Sr2BaAs2 in Ibam, (010) surface / ML-r2SCAN+rVV10 / ionisation energy 3.04 eV
SrI₂ in Pbca, orthorhombic, temp. 300 K / ML-r2SCAN+rVV10 / isotope-pure lattice thermal conductivity (LTC) 0.63 W/(m K)
Sr₃MoO₆(213̄4) surface in R3̄, rhombohedral / ML-DFT (r2SCAN) / ionisation energy 4.09 eV
amorphous ZrCoY (atomic ratio Zr:Co:Y = 65:24:11) / ML-DFT (r2SCAN) (remark: a learned potential made the glass) / ΔE_form 0.01 eV atom⁻¹
TiNbB3 in Cmcm / ML-DFT (r2SCAN) / E_f -1.00 eV atom⁻¹
Au₆ZnAl₅(0 1 0) surface in Cmmm, orthorhombic / ML-DFT (r2SCAN) / E_ads of NH₃ (r2SCAN) -0.93 eV
Fm-3m Pt(100) on I41/a BaWO4(001) / ML-r2SCAN+rVV10 (remark: this method failed a lab check) / work of separation 0.85 J m⁻²
Zr₄Ta₃N₈(2̄ 1 2) surface in P1̄, triclinic / ML-DFT (r2SCAN) / work function φ 2.48 eV
amorphous GaSiTeSe (atomic ratio Ga:Si:Te:Se = 12:5:45:38) / ML-r2SCAN+D3 (remark: a learned potential made the glass) / predicted gap without tail states 1.07 eV
Sr2La2HgZnTe2 in P-4m2 / ML-DFT (r2SCAN) / K_0 42.7 GPa
Rb₂Cd₄Re₃Hg₂Te₂Se₁₀ in Pm, monoclinic / ML-r2SCAN+rVV10 / hole effective mass 1.72 mₑ
Rb3TlBr4 in I4/mmm / ML-hybrid DFT (HSE06) / predicted energy band gap 4.12 eV
Zr₃Al₁₀In₃C₈S₃ in P3̄m1, trigonal / ML-DFT (r2SCAN) / intrinsic resistivity at 300 K 28.7 micro-ohm cm
Mg₂NiO₃ in C2/m, monoclinic, temp. 300 K / ML-DFT (r2SCAN) / isotope-pure lattice thermal conductivity (LTC) 25.7 W/(m K)
P63mc CdS(11-20) on Fm-3m BaS(100) / ML-r2SCAN+rVV10 (remark: this method failed a lab check) / work of separation 0.54 J m⁻²
Rb₃Re₂TcO₁₂ in P4̄2₁c, tetragonal / ML-PBE0 (remark: without LO-TO splitting) / highest phonon wavenumber at q = 0 (without LO–TO splitting) 1021 1/cm
TiMg on top of amorphous HfO₂, with 2 O/nm² at the interface / ML-DFT (r2SCAN) (remark: a learned potential made the glass) / unrelaxed work of separation 3.14 J m⁻²
β-Ga₂O₃/β-Ga₁.₇₅Al₀.₂₅O₃ heterostructure on β-Al₀.₅Ga₁.₅O₃(001) / an ML model of a dielectric-dependent hybrid + SOC (remark: this method failed a lab check) / valence band offset ΔE_v (positive if lower in β-Al₀.₂₅Ga₁.₇₅O₃) 0.00 eV
Re₂P/Si(100) interface, with N segregation / ML-DFT (r2SCAN) / interfacial energy per unit area (γ_int) 1.07 J m⁻²
BaTa₂O₆ in P4/mmm, tetragonal / ML-DFT (r2SCAN) / average electron effective mass 0.50 mₑ
HfZr₃N₂ in Ama2, orthorhombic, neutral missing Hf atom (v_Hf), hafnium chemical potential at its upper limit / ML-DFT (r2SCAN) / energy of formation 3.93 eV
amorphous GeSbSe (atomic ratio Ge:Sb:Se = 20:17:63) / ML-DFT (r2SCAN) (remark: a learned potential made the glass) / static dielectric constant 13.3
amorphous FeSiSb (atomic ratio Fe:Si:Sb = 23:51:26) / ML-r2SCAN+rVV10 (remark: a learned potential made the glass) / dens. 5.08 g/cm³
Na₂TmAcS₄ in P2/m, monoclinic / ML-r2SCAN+rVV10 / average electron effective mass 0.60 mₑ